Approximate values: calculated results with some random noise added.

Approximate HSE06 hybrid DFT puts the transition level below conduction band (+2/+1) for Al on Ga's site next to interstitial Be in wurtzite GaN (P63mc) (remark: at or just beyond a band edge in HSE06) at 0.49 eV.
The transition level below conduction band (-1/-2) for the Ca-Hf pair (Ca_Al–Hf_Al) in alpha-alumina (R-3c), according to approximate HSE06 hybrid DFT, is about -0.1 eV.
Q: What is the approximate HSE06 hybrid DFT transition level below conduction band (+2/0) for the Ca-W pair (Ca_Hf–W_Hf) in monoclinic hafnium oxide (remark: the host may rearrange around Ca_Hf–W_Hf(+2))? A: about 4.66 eV.
For N on O's site next to a vacancy of O in monoclinic HfO2 (P21/c), we find the approximate HSE06 hybrid DFT transition level below conduction band (-1/-2) to be 0.5 eV.
At the approximate HSE06 hybrid DFT level, the transition level below conduction band (0/-1) for B on C's site next to vanadium (V, which isn't a vacancy) on Si's site in 4H-SiC (P63mc) is about 1.28 eV.
If approximate HSE06 hybrid DFT is used for P on N's site next to interstitial N in wurtzite GaN (P63mc), the resulting transition level below conduction band (0/-1) is about 0.2 eV.
In this work, the transition level below conduction band (+1/0) for the As-S pair (As_C–S_C) in cubic diamond (carbon) (remark: As_C–S_C(+1) has rearranged away from the named sites; the host may rearrange around As_C–S_C(+1); As_C–S_C(0) has rearranged away from the named sites; the host may rearrange around As_C–S_C(0)) at the approximate HSE06 hybrid DFT level is 2.87 eV.
Property: transition level below conduction band (-3/-4); system: the C-Mg pair (C_O–Mg_Si) in low quartz (silica) (remark: C_O–Mg_Si(-3) may not be converged; C_O–Mg_Si(-4) may not be converged); approximate HSE06 hybrid DFT value: 0.24 eV.
Question: For the C-F pair (C_Si–F_C) in 4H-silicon carbide (P6_3mc), what is the transition level below conduction band (+2/+1) in approximate HSE06 hybrid DFT? Answer: 1.81 eV.
The approximate HSE06 hybrid DFT prediction for the transition level below conduction band (0/-1) of the B-Li pair (B_Ga–Li_Ga) in wurtzite gallium nitride is about 2.7 eV.
We report the approximate HSE06 hybrid DFT transition level below conduction band (+1/-1) for P on Ge's site in alpha-quartz GeO2 (P3121) (remark: the host may rearrange around P_Ge(-1)) as about 0.0 eV.
In the case of the Al-Al pair (Al_Ge–Al_Ge) in tetragonal germanium dioxide, the transition level below conduction band (-1/-2) from approximate HSE06 hybrid DFT is about 3.27 eV.
